Task: estimate the ML-r2SCAN+rVV10 result for NiAl (110)/MoSi2N4 monolayer.
Answer: unrelaxed work of separation 0.3 J/m²

Task: estimate the ML-r2SCAN+rVV10 result for TiSe2/MoTe2 monolayer.
Answer: unrelaxed work of separation 0.3 J/m²

Q: What does ML-r2SCAN+rVV10 give for HfTe2/MoTe2 monolayer?
A: The unrelaxed work of separation is 0.3 J/m².

Task: estimate the ML-r2SCAN+rVV10 result for Zn (0001)/HfS2 monolayer.
Answer: unrelaxed work of separation 0.5 J/m²

Task: estimate the ML-r2SCAN+rVV10 result for NiAl (110)/GeS monolayer.
Answer: unrelaxed work of separation 1.3 J/m²

Q: What does ML-r2SCAN+rVV10 give for VN (100)/MoSe2 monolayer?
A: The unrelaxed work of separation is 0.6 J/m².

Task: estimate the ML-r2SCAN+rVV10 result for In (001)/WS2 monolayer.
Answer: unrelaxed work of separation 0.4 J/m²

Task: estimate the ML-r2SCAN+rVV10 result for monolayer SnO on Ca2N.
Answer: unrelaxed work of separation 1.3 J/m²